Learned estimates of DFT results for known or invented materials (not calculations):

We ran ML-DFT (r2SCAN) on Pt3Sn on Cd2SeTe(110) and found that its interfacial energy is 0.7 J m⁻².

We ran ML-r2SCAN on a learned potential's paths on interstitial Sr diffusion in tetragonal Sr2FeCrAsO3 (space group P4/nmm) (ion charge: 1, path: the easiest) and found that its migration energy is 0.9 eV.

When 1L Sb2Te3 supported on Td-MoTe2 is calculated with ML-r2SCAN+rVV10 with HSE06 band edges (remark: this method failed a lab check), the n-type barrier height is 0.3 eV.

When Al20Y15.7Hf3.5O60.7 glass is calculated with ML-r2SCAN+rVV10 (remark: a learned potential made the glass), the density ρ is 4.7 g/cm3.

We ran ML-DFT (r2SCAN) on cubic LiIn4IrSe8 (space group F-43m) and found that its bulk modulus B0 is 61 GPa.

We ran ML-DFT (r2SCAN) on the (001) surface of Ta10Mo8RhC (space group P41212) and found that its work function is 4.1 eV.

We ran ML-HSE06 + SOC on Al0.125Ga0.875P0.625Sb0.375/Hg0.375Zn0.3125Cd0.3125S on InP(001) (remark: this method failed a lab check) and found that its valence band lineup (Al0.125Ga0.875P0.625Sb0.375 measured from Hg0.375Zn0.3125Cd0.3125S) is 1.2 eV.

We ran ML-hybrid DFT (HSE06) on the (001) surface of Ca2TiO4 (space group I4/mmm) (from the bulk band edges) and found that its E_vac − E_VBM is 5.3 eV.

We ran ML-r2SCAN+rVV10 with HSE06 band edges on Ca on Ag's site in AgCa2InSe4 (space group I-42m) (in the growth that favours it most) (remark: further charges may be stable) and found that its defect formation energy at mid-gap is 0.9 eV.

When GaSi3C3N (space group Pmm2) is calculated with ML-DFT (r2SCAN), the static εr is 10.

When 1L SnS supported on W(100) is calculated with ML-r2SCAN+rVV10, the work per unit area to rigidly separate the interface is 4.7 J m⁻².

We ran ML-r2SCAN+U and HSE06 on monoclinic TeB2O4 (space group C2/c) and found that its high-frequency dielectric constant is 4.3.

When tetragonal Sc8RhCu2 (space group P-42m) is calculated with ML-DFT (r2SCAN), the estimated energy band gap is 0.0 eV.

When the (001) surface plane of tetragonal Zr5Al3C2 (space group I4/mmm) is calculated with ML-DFT (r2SCAN), the ΔE_ads(H2O) at the r²SCAN level is -0.8 eV.

We ran ML-r2SCAN+rVV10 on hexagonal Na4K2BiSb (space group P-6m2) and found that its effective hole mass is 1.3 m₀.

We ran ML-r2SCAN with HSE06's shift on GeSbSeS glass (atomic ratio Ge:Sb:Se:S = 19:6:70:5) (remark: a learned potential made the glass; this method failed a lab check) and found that its estimated Tauc bandgap Eg is 1.7 eV.

When GeScF7 (space group P21) is calculated with ML-r2SCAN+rVV10 (remark: without LO-TO splitting), the highest optical phonon frequency at Γ is 709 1/cm.

We ran ML-r2SCAN+rVV10 on monoclinic AlGa3N4(010) [wurtzite (11-20)] covered by scheelite-type CaZnF4(001) (remark: this method failed a lab check) and found that its ideal work of separation is 2.3 J m⁻².

When triclinic C16H15FN2Ca4 (space group P-1) is calculated with ML-r2SCAN+rVV10, the conduction-band effective mass is 4 m₀.

We ran ML-hybrid DFT (HSE06) on trigonal AgBe2I5 (space group P31m) and found that its estimated energy band gap is 3.9 eV.

We ran ML-r2SCAN+U on rhombohedral Ba2MgPuO6 (space group R3m) and found that its effective hole mass is 9 m₀.

When Pt(001) in contact with A-type sesquioxide-structured La2O3(0001) is calculated with ML-r2SCAN+rVV10 with HSE06 band edges, the n-type barrier height is 3.0 eV.

When CuZn(110) in contact with SiO2(001) (α-cristobalite type) is calculated with ML-r2SCAN+rVV10 with HSE06 band edges, the n-type barrier height is 3.4 eV.

When CaRu on amorphous SiO2 is calculated with ML-DFT (r2SCAN) (remark: a learned potential made the glass; this method failed a lab check), the effective workfunction Φ_eff is 3.0 eV.